Machine-learning estimates, not calculations

Fm-3m SrCl2(111) on R-3c InF3(0001) | surrogate r2SCAN+rVV10 | work of separation: 0.5 J/m^2
orthorhombic ScAlN₂(110) [wurtzite (10-10)]/cubic SiGe(110) junction | surrogate r2SCAN+rVV10 | work of separation: 1.7 J/m^2
cubic SrPd₂(111)/bcc Ta(111) junction | surrogate r2SCAN+rVV10 | work of separation: 2.6 J/m^2
L12 ScRh₃(100)/hexagonal VB₂(101̄2) junction | surrogate r2SCAN+rVV10 | work of separation: 5.2 J/m^2
Chevrel-phase Mo₃Te₄(101̄1)/cubic SrCl₂(110) junction | surrogate r2SCAN+rVV10 (remark: this method failed a lab check: work of separation) | work of separation: 0.4 J/m^2
rhombohedral Ca₂PI(0001)/cubic PbS(111) junction | surrogate r2SCAN+rVV10 | work of separation: 0.3 J/m^2
trigonal Ta₂C(0001)/hexagonal Ti₂InN(0001) junction | surrogate r2SCAN+rVV10 | work of separation: 5.9 J/m^2
tetragonal Ti₂N(210)/rhombohedral Bi₃Se₄(0001) junction | surrogate r2SCAN+rVV10 | work of separation: 3 J/m^2
Pbcn V2C(010) on Pnma BaBr2(101) | surrogate r2SCAN+rVV10 (remark: this method failed a lab check: work of separation) | work of separation: 1.1 J/m^2
Pm-3m ScPd3(111) on R-3m Bi(01-12) | surrogate r2SCAN+rVV10 | work of separation: 2 J/m^2
cubic Nb₃Pt(100)/tetragonal Zr₃Te(110) junction | surrogate r2SCAN+rVV10 | work of separation: 4.3 J/m^2
hexagonal ZrB₂(101̄1)/cubic RhSi(100) junction | surrogate r2SCAN+rVV10 | work of separation: 3.6 J/m^2
monoclinic Y₂MoO₆(100)/rhombohedral Ga₂O₃(101̄1) junction | surrogate r2SCAN+rVV10 | work of separation: 1.4 J/m^2
hexagonal Mo₂GaC(101̄2)/orthorhombic Mo₂C(101) junction | surrogate r2SCAN+rVV10 | work of separation: 4.9 J/m^2
tetragonal CuMnAs(001)/cubic Nb₃Pt(110) junction | surrogate r2SCAN+rVV10 | work of separation: 4 J/m^2
tetragonal NbP(001)/D022 NbGa₃(112) junction | surrogate r2SCAN+rVV10 | work of separation: 4.1 J/m^2